TlCdICl2 (P4/nbm, No. 125) was studied in ML-HSE06, where its estimated energy gap equals 3.29 eV. La3NiPSe7 (P6_3, No. 173) was studied in ML-HSE06, where its estimated energy gap equals 2.05 eV. Mg2GeSiN4 (I-4) was studied in ML-HSE06, where its estimated energy gap equals 4.75 eV. Np8Co2Br3O16F (Pmm2) was studied in ML-HSE06, where its estimated energy gap equals 2.45 eV. Sc2PbO4S (Pbcm) was studied in ML-HSE06, where its estimated energy gap equals 2.60 eV. RbIn2PuBr6 (Pbca, No. 61) was studied in ML-HSE06, where its estimated energy gap equals 3.02 eV. Within ML-HSE06, MgBeSbH (P3m1, No. 156) is found to have an estimated energy gap of 1.84 eV. CrCoCu4Se6S4 (P4mm, No. 99) was studied in ML-HSE06, where its estimated energy gap equals 0.00 eV. Within ML-HSE06, Li6NBr3 (Ibca, No. 73) is found to have an estimated energy gap of 3.43 eV. Within ML-HSE06, Sn4PoSe3 (Pm, No. 6) is found to have an estimated energy gap of 0.50 eV. Within ML-HSE06, Ag2ZnF4 (Pbam, No. 55) is found to have an estimated energy gap of 2.72 eV. Mg3Nb2O8 (C2/m) was studied in ML-HSE06, where its estimated energy gap equals 5.93 eV.